{"formula": "Fr3MoH8", "sg": "I-42m", "xc": "ML-r²SCAN", "hole mass [m_e]": 16.2}
{"formula": "CoMn₃P₄S₁₆", "sg": "Pm", "xc": "ML-r²SCAN+U", "hole mass [m_e]": 2.02}